Rough figures, taken from calculations and perturbed at random

formula & space group & system & functional & remark & result \\
\hline
α-quartz SiO2 & P3221 & N_O-Cu_i complex & approximate HSE06 & - & +1/0 thermodynamic level below the CBM 5.09 eV \\
hexagonal La2O3 & P-3m1 & Si on La's site next to a vacancy of O & approximate HSE06 & - & E_C − ε(-1/-2) 0.49 eV \\
orthorhombic Si2N2O & - & P substituting for Si in the first coordination shell of a single F atom replacing O & approximate HSE06 & - & depth of the 0/-2 level below the CBM 1.07 eV \\
monoclinic ZrO2 & P21/c & Hf on Zr's site next to Mg on Zr's site & approximate HSE06 & the host may rearrange around Hf_Zr–Mg_Zr(+1) & transition level below conduction band (+1/0) 4.65 eV \\